Estimates from a network trained on simulations for known or invented materials.

ML-r2SCAN+rVV10 with HSE06 band edges run on GaAl3Sb4 (P-43m), interstitial Sb (remark: further charges may be stable) finished: (0/-1) charge transition level above the VBM = 0.8 eV
ML-r2SCAN+rVV10 with HSE06 band edges run on perovskite calcium stannate (010) deposited on aluminum arsenide (111)A finished: ΔEv (CaSnO3 relative to AlAs) = -2.7 eV
ML-r2SCAN+rVV10 run on triclinic CdCs9I10PdRb (P1, #1) finished: electron effective mass m* = 6 mₑ
ML-r²SCAN run on monoclinic CaCdS4Sn (C2, #5) finished: shear modulus of elasticity = 13 GPa
ML-HSE run on rhombohedral BaCr6Ra3S13 (R-3, #148), vacancy on the Cr sublattice (remark: further charges may be stable) finished: (+1/0) charge transition level above the VBM = 0.5 eV
ML-r2SCAN+rVV10 run on amorphous Ag49Ga31Sn20 oxide (remark: a learned potential made the glass) finished: formation energy relative to the pure elements = -1.4 eV atom⁻¹
an ML model of a dielectric-dependent hybrid + SOC run on PbHfO3/K0.5Na0.5NbO3 on La0.5Bi0.5Al0.25In0.75O3(001) (remark: this method failed a lab check) finished: ΔEc (K0.5Na0.5NbO3 relative to PbHfO3) = -1.1 eV
ML-r2SCAN+rVV10 with HSE06 band edges run on film of titanium nitride (001) on calcium carbonate (10−14) finished: Schottky barrier Φn = 2.2 eV
ML-r2SCAN+rVV10 run on Y6Sn2PS3 (C2/m), neutral P vacancy, P-rich finished: formation enthalpy = 4.5 eV
ML-r²SCAN run on Na3Cu2Ge2C6O11 (P21) finished: optical dielectric constant = 3.3
ML-r²SCAN run on monoclinic GeNa2Se4Zr (P2/m, #10) finished: electron effective mass m* = 0.5 mₑ
ML-HSE06 + SOC run on germanium/CdS0.5Se0.5 interface (substrate: In0.4375Ga0.5625As(001)) (remark: this method failed a lab check) finished: ΔEc (CdS0.5Se0.5 relative to Ge) = -0.2 eV
ML-r²SCAN run on tetragonal Ac3K12O28Si8Y (I4/mmm, #139) (remark: without LO-TO splitting) finished: maximum zone-center phonon frequency (no LO-TO splitting) = 1065 cm-1
ML-r²SCAN run on a-Nb0.73Si0.27O2.37 (remark: a learned potential made the glass) finished: low-frequency dielectric constant = 15
ML-r2SCAN with HSE06 band edges run on cubic IrSbSe (P213, #198), Se-site F (remark: further charges may be stable) finished: (+1/0) charge transition level above the VBM = 1.5 eV
ML-r²SCAN run on cubic Ru2SiTi (Fm-3m, #225) finished: direction-averaged coefficient of linear thermal expansion (CLTE) at room temperature = 7 ppm/K
ML-r²SCAN run on hexagonal AlFe3Hf2 (P63/mmc, #194) finished: shear modulus of elasticity = 92 GPa
ML-r2SCAN+rVV10 run on cubic B3Ba4KN6 (Im-3m, #229) finished: shear modulus of elasticity = 30 GPa
ML-r²SCAN run on tetragonal ordered Ge0.1Si0.9 (I-4, #82) finished: shear modulus of elasticity = 68 GPa
ML-r²SCAN run on (10-11) rhombohedral HNi3Pt2 surface (R3m, #160) finished: surface energy per unit area = 1.7 J m-2
ML-HSE06 + SOC run on Zn0.25Mg0.75S0.4375Te0.5625/In0.8125Al0.1875As interface (substrate: ZnTe(001)) (remark: this method failed a lab check) finished: ΔEv (Zn0.25Mg0.75S0.4375Te0.5625 relative to In0.8125Al0.1875As) = -0.7 eV
ML-r²SCAN run on tetragonal As2Co2MnZr (I-42d, #122) finished: estimated energy band gap = 0.0 eV
ML-r2SCAN+U run on Ti2Ta2C3O (R-3m) finished: estimated energy band gap = 0.0 eV
ML-r2SCAN+rVV10 run on a-Zn0.33In0.24Sn0.23Mg0.2O1.35 (remark: a learned potential made the glass) finished: material density = 5.9 g/cm^3
ML-r²SCAN run on monoclinic Be3Mg3N12Si4Sn2 (Cm, #8) finished: static relative permittivity = 10
ML-r2SCAN+rVV10 run on a-W0.95H0.05 (mass density 2.424 g cm⁻³) (remark: a learned potential made the glass) finished: E = 277 GPa
ML-r²SCAN run on (111) tetragonal CuHf3Pd12 surface (P4/mmm, #123) finished: surface energy per unit area = 1.9 J m-2
ML-r²SCAN run on rhombohedral Ca4O6Pt (R-3c, #167) finished: hole effective mass = 2.4 mₑ
ML-HSE06 + SOC run on In0.375Ga0.625As/ZnSe0.75Te0.25 interface (substrate: Si0.875Ge0.125(001)) (remark: this method failed a lab check) finished: ΔEc (ZnSe0.75Te0.25 relative to In0.375Ga0.625As) = 0.4 eV
ML-r2SCAN+rVV10 run on amorphous Si75B13La12 oxynitride with 60% N (remark: a learned potential made the glass) finished: formation energy relative to the pure elements = -1.8 eV atom⁻¹
ML-r²SCAN run on a-Co0.46H0.31Mo0.13Nb0.1 (remark: a learned potential made the glass) finished: material density = 8.3 g/cm^3
ML-r2SCAN+rVV10 with HSE06 band edges run on nickel antimonide (10-10) on bismuth telluride (0001) (remark: this method failed a lab check) finished: Schottky barrier Φn = -0.6 eV